Learned estimates of DFT results for possibly hypothetical materials

ML-r2SCAN+rVV10 run on Na2Cd3S6 [C2/c], (110) surface finished: VBM depth below vacuum = 4.83 eV
ML-r2SCAN+rVV10 with HSE06 band edges run on 1L-WSe2 supported on 1T-TaS2 (remark: this method failed a lab check) finished: electron Schottky barrier = 1.54 eV
ML-r2SCAN, quasi-harmonic to first order run on HfTi3Ga2 [Fmm2] finished: average linear CTE at room temperature (r2SCAN) = 9.2 ×10⁻⁶ K⁻¹
ML-r2SCAN run on a-Ni73Si11N11Ti5 (remark: a learned potential made the glass) finished: formation energy = -0.19 eV atom⁻¹
ML-r2SCAN, quasi-harmonic to first order run on Ba2 C1 O3 Os1 [No. 140] finished: average linear CTE at room temperature (r2SCAN) = 11.6 ×10⁻⁶ K⁻¹
ML-r2SCAN with HSE06's shift run on a-HfO2-La2O3-TiO2 (molar ratio 74.6:13:12.4) (remark: a learned potential made the glass; this method failed a lab check) finished: estimated band gap energy by the Tauc method = 4.55 eV
ML-r2SCAN+rVV10 with HSE06 band edges run on tetragonal SnO2(100)/fergusonite PrNbO4(22-1) heterostructure (remark: 4f levels left out) finished: VBO (SnO2 relative to PrNbO4) = -0.40 eV
ML-r2SCAN with HSE06's shift run on a-Ge45S30Se25 (remark: a learned potential made the glass; this method failed a lab check) finished: estimated band gap energy by the Tauc method = 1.20 eV